The following values are all machine-learning estimates of the named functional's results, rather than calculations or measurements. Some random noise has been added.

Method: ML-r2SCAN; property: relaxed separation work (lower of the values for leaving the impurity on the film or on the substrate); structure: Ru-ended RuSi(111) (caesium chloride structure) covered first with 2.7 atoms of B per square nanometre and then with Na(110) (remark: not checked against measurements); value: 1.3 J/m².
For the Cu3Au(111)/Co-ended CoSi(111) (FeSi structure) junction incorporating 7.0 atoms/nm² of Al (remark: this method has passed no lab check, and failed one on pairs that react), we find the ML-r2SCAN+rVV10 work of adhesion (energy per area to part the interface into relaxed surfaces, leaving the impurity where the energy is lower) to be 2.9 J/m2.
We report the ML-r2SCAN relaxed separation work for the Ba(110)/N-ended antiperovskite-type Ti3AlN(001) interface after the addition of C impurities at 7.4e14 cm⁻² (remark: not checked against measurements) as 1.5 J/m².
Within ML-r2SCAN, the film-substrate work of separation (including relaxation, with the impurity remaining on the surface where it is more stable) for the Zr(0001)-on-La2O3(0001) (A-type sesquioxide structure) interface carrying 1.08 ML of Al (remark: not checked against measurements) comes to about 1.38 J/m2.
For the interfacial work of separation (both surfaces relaxed, impurity retained by the one that binds it more strongly) of an overlayer of TiN(001) on NaCl(001) (rock salt structure) with H at an areal density of 3.9 nm^-2 at the buried interface (remark: this method failed a lab check: a work of adhesion's change between two substrates), ML-r2SCAN+rVV10 yields 0.4 J/m².
Checked the ML-r2SCAN+rVV10 interfacial work of separation (both surfaces relaxed, impurity retained by the one that binds it more strongly) for Cu3Au(111)/ZrO2(101) (tetragonal zirconia structure) with 5.9e14 atoms/cm² of P between film and substrate (remark: this method failed a lab check: a work of adhesion's change between two substrates) and got about 0.7 J/m².
In this work, the relaxed interfacial work of separation for the Sn(100)/rock salt-type SrO(110) junction incorporating B impurities at 3.6e14 cm⁻² (remark: not checked against measurements) at the ML-r2SCAN level is about 1.0 J/m².
If you need the relaxed adhesion energy (work per area to split the interface, minimized over which surface keeps the impurity) for the Ba(110)/Ta2C(01-11) (anti-CdI2 structure) interface with a sheet density of 1.2e15 O atoms per cm² (remark: this method has passed no lab check, and failed one on pairs that react), ML-r2SCAN+rVV10 gives 3.17 J/m2.
If ML-r2SCAN is used for Cu(111) on Ti-ended Ti5Si3(10-11) (Mn5Si3 structure) with 2.5 atoms/nm² of Ti between them (remark: not checked against measurements), the resulting relaxed separation work (lower of the values for leaving the impurity on the film or on the substrate) is about 3.06 J/m².
Estimated work of separation for a layer of Ta(110) on a substrate of C-ended antiperovskite-type Ti3AlC(111) with 13.3 N atoms per square nanometre sandwiched between them (remark: this method has passed no lab check, and failed one on pairs that react) (ML-r2SCAN+rVV10): 3.8 J/m2.
We report the ML-r2SCAN+rVV10 film-substrate work of separation (including relaxation, with the impurity remaining on the surface where it is more stable) for ZrO2-ended BaZrO3(001) (cubic perovskite structure) covered first with 1/2 ML of Ti and then with Cu(001) (remark: this method failed a lab check: a work of adhesion's change between two substrates) as 2.70 J/m².
The predicted work of separation for the interface between Ag(111) and rock salt-type VN(001) containing 14.3 atoms of C per square nanometre (remark: this method has passed no lab check, and failed one on pairs that react), using ML-r2SCAN+rVV10, is 0.86 J/m².
Within the ML-r2SCAN+rVV10 approximation, the work of separation after relaxation for the W(110)/baddeleyite-type HfO2(-111) interface after the addition of C at a dose of 1.1e15 cm^-2 (remark: this method failed a lab check: a work of adhesion's change between two substrates) takes the value 1.4 J/m2.
For the Sn(100)-on-Fe2P-type Pd2Si(11-21) interface carrying 3.8e14 F atoms per square centimetre (remark: not checked against measurements), the ML-r2SCAN relaxed interfacial work of separation is 0.80 J/m².
ML-r2SCAN puts the film-substrate work of separation (including relaxation, with the impurity remaining on the surface where it is more stable) for the Nb(110)/HfN(110) (rock salt structure) boundary decorated with 3.5e14 F atoms per square centimetre (remark: not checked against measurements) at 1.3 J/m².
As for Be(0001)/B-ended TaB2(0001) (aluminium diboride structure) with an amount of H equivalent to 0.08 ML between film and substrate (remark: this method has passed no lab check, and failed one on pairs that react), the relaxed separation work with ML-r2SCAN+rVV10 comes out at about 2.4 J/m².
For the Ag(001)/WO2(111) (tugarinovite structure) stack with Cr at 11.9 atoms per nm² between the layers (remark: not checked against measurements), ML-r2SCAN gives the film-substrate work of separation (including relaxation, with the impurity remaining on the surface where it is more stable) as about 2.1 J/m2.
